Values estimated by a neural network (not calculations):

With ML-r2SCAN+rVV10, we obtain for Tl2RuBr5Cl (space group #107) an energy separation to the next conduction band of the same spin of 0.0 eV.
Calculations on SrNi(SeO4)2 (space group #148) with ML-r2SCAN+U yield an energy separation to the next conduction band of the same spin of 0.6 eV.
Calculations on LaMo2O7F (space group #13) with ML-DFT-r2SCAN yield an energy separation to the next conduction band of the same spin of 0.0 eV.
With ML-DFT-r2SCAN, we obtain for V3Sb(PO4)6 (space group #1) an energy separation to the next conduction band of the same spin of 0.0 eV.